1. GeO in Pmn21: ML-HSE06 refractive index 2.41
2. Sc5RhSe8 in Immm: ML-r2SCAN magnetic moment 0.000 μB per atom